compound & method & Φ$_{Bn}$ [eV] \\
\hline
La (001)–TiO2-terminated SrTiO$_3$ (001) interface & ML-r2SCAN+rVV10 with HSE06 band edges & -0.1 \\
Re(0001) on NaTaO3(001) (orthorhombic perovskite structure) & ML-r2SCAN+rVV10 with HSE06 band edges & 0.3 \\
Pt (111)–La$_2$SiO$_5$ ($\bar{1}$01) interface & ML-r2SCAN+rVV10 with HSE06 band edges & 3.8 \\
Sn (100)–LiCl (001) interface & ML-r2SCAN+rVV10 with HSE06 band edges & 4.0 \\
Nb (110)–SnO$_2$ (100) interface & ML-r2SCAN+rVV10 with HSE06 band edges & -0.5 \\
Rh (001)–tetragonal zirconia-type ZrO$_2$ (101) interface & ML-r2SCAN+rVV10 with HSE06 band edges & 2.3 \\
Ir (001)–WO$_3$ (010) interface & ML-r2SCAN+rVV10 with HSE06 band edges & 0.1 \\
Rh(001) on SrF2(110) (fluorite structure) & ML-r2SCAN+rVV10 with HSE06 band edges & 4.2 \\
Re (0001)–ZnF$_2$ (100) interface & ML-r2SCAN+rVV10 with HSE06 band edges & 2.0 \\
Cd (0001)–MgF$_2$ (110) interface & ML-r2SCAN+rVV10 with HSE06 band edges & 2.3 \\
Ir (111)–corundum-type Ga$_2$O$_3$ (01$\bar{1}$2) interface & ML-r2SCAN+rVV10 with HSE06 band edges & 1.7 \\
La(111) on BaO-ended BaZrO3(001) (cubic perovskite structure) & ML-r2SCAN+rVV10 with HSE06 band edges & 0.4 \\
Tl (0001)–zinc blende-type SiC (110) interface & ML-r2SCAN+rVV10 with HSE06 band edges & 0.6 \\
Bi (0001)–AlN (11$\bar{2}$0) interface & ML-r2SCAN+rVV10 with HSE06 band edges & 3.3 \\
K (110)–Y$_2$SiO$_5$ (001) interface & ML-r2SCAN+rVV10 with HSE06 band edges & 1.9 \\
Ni(001) on LiTaO3(10−10) (lithium niobate structure) & ML-r2SCAN+rVV10 with HSE06 band edges & 1.5 \\
Rh (111)–LiGaO$_2$ (100) interface & ML-r2SCAN+rVV10 with HSE06 band edges & 2.0 \\
Ag(001) on Si-ended La2SiO5(010) (X1 oxyorthosilicate structure) & ML-r2SCAN+rVV10 with HSE06 band edges & 2.3 \\
Na (110)–YTaO$_4$ (010) interface & ML-r2SCAN+rVV10 with HSE06 band edges & 0.5 \\
Pt (001)–NaTaO$_3$ (010) interface & ML-r2SCAN+rVV10 with HSE06 band edges & 1.1 \\
Os (0001)–α-cristobalite-type SiO$_2$ (101) interface & ML-r2SCAN+rVV10 with HSE06 band edges & 4.0 \\
Cr (110)–LaPO$_4$ (001) interface & ML-r2SCAN+rVV10 with HSE06 band edges & 2.8 \\
Rh (111)–diamond-type C (110) interface & ML-r2SCAN+rVV10 with HSE06 band edges & 4.2 \\
Cr (110)–CeO$_2$ (111) interface & ML-r2SCAN+rVV10 with HSE06 band edges & 0.6 \\